Approximate values: calculated results with some random noise added.

The entry for C on O's site next to Mg on Hf's site in monoclinic HfO2 (P21/c) records the approximate HSE metastable transition level below conduction band (0/-1) as about 1.68 eV.
For the Na_Ca–Hᵢ center in calcium fluoride (Fm3̄m, No. 225), the binding energy (positive if they attract) (between neutral defects) expected from approximate HSE is 6.43 eV.
For a system consisting of a vacancy of Si next to interstitial F in diamond cubic Si (Fd-3m), the approximate r²SCAN transition level above valence band (+1/0) is 0.3 eV.
In approximate HSE, the energy relative to the main interface site (as an interstitial, in the interface) associated with O_i at the Si₀.₅Ge₀.₅/Si(110) heterointerface (2D concentration of 1.19×10¹⁴ atoms per cm²) (remark: the alloy is an ordered stand-in) is about -0.05 eV.
The approximate HSE data give the migration barrier (in all three dimensions) for Zn interstitial migration in corundum aluminium oxide (R3̄c, No. 167, +2 charge state) as about 2.19 eV.
The value we adopt for the approximate HSE binding energy (positive if they attract) (between neutral defects) of the C_Si–Fᵢ center in low quartz (silicon dioxide) (remark: C_Si–F_i(0) can rearrange into a lower defect; C_Si–F_i can rearrange into a lower defect; F_i can rearrange into a lower defect) is 0.89 eV.
The table lists the approximate r2SCAN+rVV10 work of separation for Fd-3m LaMg2(111) on R-3m B6O(0001) (remark: this method failed a lab check: work of separation) as about 3.2 J/m².
In this work, the binding energy (positive if they attract) (between neutral defects) for La on Hf's site next to Sc on Hf's site in HfZrO4 (Pc, an ordered alloy) (remark: the host may rearrange around La_Hf–Sc_Hf(0)) at the approximate HSE level is about 0.91 eV.
Result for BiAl0.5Sc0.5O3/Ca0.5Pb0.5TiO3 on LaAlO3(001), approximate dielectric-dependent hybrid + SOC level, hole barrier from the first layer into the second: -0.53 eV.
For the partition energy (inside Ge less inside Si0.25Ge0.75) for Li_i at the Ge/Si₀.₂₅Ge₀.₇₅(001) heterointerface (2D concentration of 1.59×10¹⁴ atoms per cm²) (remark: the alloy is an ordered stand-in), the approximate HSE value is 0.11 eV.
In the approximate r²SCAN description of the Si₀.₅Ge₀.₅/Ge(001) heterojunction with an interfacial Ge or Si atom replaced by Sn (2D concentration of 1.55×10¹⁴ atoms per cm²) (remark: the alloy is an ordered stand-in), the energy relative to the main interface site (in place of Ge, in the first atomic layer of Si0.5Ge0.5) is about 0.08 eV.
Applied to migration of the Nb_Hf–V_Hf pair in monoclinic hafnium dioxide (P2₁/c, No. 14, -3 charge state), approximate HSE gives the migration barrier (along [0 0 1]) as about 3.83 eV.
In the case of an interfacial B impurity occupying the Al, Ga or In site in the In₀.₅Al₀.₅As-on-In₀.₅Ga₀.₅As(001) heterostructure (2D concentration of 1.44×10¹⁴ atoms per cm²), the energy relative to the main interface site (in place of Ga, in the second atomic layer of In0.5Ga0.5As) from approximate r²SCAN is about 0.0 eV.
